Surrogate-model predictions for materials that may not exist (not simulated directly):

When tetragonal YZnNb3 (space group I4mm) is calculated with ML-r²SCAN, the abs. cross section per particle volume (small sphere in water, 700–1350 nm) is 4.52 μm²/μm³. When tetragonal Ca18La3YMo (space group P4/mmm) is calculated with ML-r²SCAN, the abs. cross section per particle volume (small sphere in water, 700–1350 nm) is 6.33 μm²/μm³. We ran ML-r²SCAN on orthorhombic Mg6Si2Ag (space group Immm) and found that its abs. cross section per particle volume (small sphere in water, 700–1350 nm) is 5.59 μm²/μm³. When Nb6V2InCu2Se8 (space group Pmmm) is calculated with ML-r²SCAN, the abs. cross section per particle volume (small sphere in water, 700–1350 nm) is 4.39 μm²/μm³. We ran ML-r²SCAN on orthorhombic YMn2CP (space group Cmcm) and found that its abs. cross section per particle volume (small sphere in water, 700–1350 nm) is 4.97 μm²/μm³. We ran ML-r²SCAN on tetragonal Y5MgNi4 (space group P4/mmm) and found that its abs. cross section per particle volume (small sphere in water, 700–1350 nm) is 8.50 μm²/μm³. We ran ML-r²SCAN on orthorhombic NaTe3PdRh (space group Amm2) and found that its abs. cross section per particle volume (small sphere in water, 700–1350 nm) is 4.50 μm²/μm³. When tetragonal Ca2SbAu3Ga4 (space group P-4m2) is calculated with ML-r²SCAN, the abs. cross section per particle volume (small sphere in water, 700–1350 nm) is 5.17 μm²/μm³.